Surrogate-model predictions

* zinc-blende CdTe, substitutional calcium on the cadmium sublattice next to a H_i interstitial: ML-estimated HSE06 (remark: shallow levels aren't counted) location of ε(+1/-1) above the valence band edge 1.38 eV
* 4H-SiC, silicon substituting for carbon next to a vacancy on the silicon site: ML-predicted HSE06 (remark: shallow levels aren't counted) ε(+1/0) − E_V 0.86 eV
* HfZrO4 in Pc, nearest-neighbor pair of yttrium at a hafnium site and substitutional tantalum on the zirconium sublattice, an ordered alloy: ML-predicted HSE06 (remark: shallow levels aren't counted) ε(0/-1) above the valence band maximum 4.86 eV
* TiO2, vacancy-mediated Sb_Ti (V_Ti partner), q = -3, anatase: ML-predicted r2SCAN migration enthalpy 2.6 eV
* zinc-blende BAs, Sc substituting for B next to a Li interstitial: estimated HSE06 binding energy (positive if they attract) (Sc_B(0) + Li_i(+1) → Sc_B–Li_i(+1)) 0.4 eV
* cubic Y2O3, Zr in place of one Y atom beside Mn substituting for Y: surrogate HSE06 (remark: shallow levels aren't counted) transition level above valence band (+2/+1) 1.51 eV
* α-Al2O3, nearest-neighbour configuration of a single Sn atom replacing Al and the Zn_Al substitutional defect: estimated HSE06 (remark: shallow levels aren't counted) 0/-2 transition level relative to the CBM (downward) 1.82 eV
* monoclinic ZrO2 in P21/c, 1NN complex of P occupying one Zr site with the Cl_i defect: ML-estimated HSE06 (remark: shallow levels aren't counted) ε(-2/-4) measured down from the conduction band edge 0.09 eV
* crystalline InGaZnO4, with Ga and Zn ordered in rows, Na on the In site paired with Ti on the Zn site: ML-estimated HSE06 binding energy for E_F pinned at the conduction band's bottom 1.38 eV
* orthorhombic YF3, diffusing Br interstitials [-1]: ML-predicted r2SCAN migration barrier 0.85 eV
* diamond cubic Si, one Cr atom in an interstitial position adjacent to the Pt_Si substitutional defect: surrogate HSE06 complex binding energy for total charge 0 1.33 eV
* wurtzite ZnO in P63mc, vacancy of Zn next to interstitial K: ML-predicted HSE06 binding energy (positive if they attract) (between neutral defects) 3.63 eV
* polar orthorhombic HfO2, interstitial F next to interstitial H: ML-predicted HSE06 (remark: shallow levels aren't counted) thermodynamic charge transition level (0/-2) from the valence band 4.22 eV
* WS2, Cr interstitial in the +3 charge state, bulk 2H: ML-estimated r2SCAN activation energy for migration 1.25 eV
* hafnon (HfSiO4), C substituting for Hf paired with Ag at a site normally held by Si at nearest-neighbour distance: ML-HSE06 binding energy (positive if they attract) (Ag_Si(-2) + C_Hf(0) → Ag_Si–C_Hf(-2)) 1.72 eV
* zinc-blende ZnS in F-43m, Sc_Zn-Fe_i pair: ML-estimated HSE06 energy lowering upon pairing, Sc_Zn(-1) + Fe_i(0) → Sc_Zn–Fe_i(-1) 0.54 eV
* zircon, ZrSiO4, first-neighbour pair formed by Hf on the Zr sublattice and the Be_Zr substitutional defect: ML-HSE06 (remark: shallow levels aren't counted) +2/+1 level relative to the VBM 0.04 eV
* GeO2 in P42/mnm, 0 state of interstitial Pt, rutile: estimated r2SCAN energy barrier for diffusion (excluding formation) 0.78 eV
* diamond, -2 state of B atom at an interstitial site: ML-HSE06 energy barrier for diffusion (excluding formation) 2.7 eV
* tetragonal SrTiO3, nearest-neighbour configuration of the N-on-O substitution and the H interstitial: ML-estimated HSE06 binding energy (positive if they attract) (Fermi level at mid-gap) 0.42 eV
* 2H-MoS2 in P63/mmc, C occupying one S site directly beside a single Al atom replacing Mo: surrogate HSE06 E_B (neutral) 0.61 eV
* fluorite CaF2, C on F's site next to Y on Ca's site: ML-estimated HSE06 (remark: shallow levels aren't counted) (+1/0) level measured from the valence band maximum 4.5 eV
* bixbyite In2O3 in Ia-3, N_O substitution beside Be at an In site: surrogate HSE06 binding energy of the +1 complex 2.08 eV
* beta-Ga2O3 in C2/m, Cd in place of one Ga atom next to interstitial Ni: ML-estimated HSE06 pair binding energy for a Fermi level at mid-gap 1.15 eV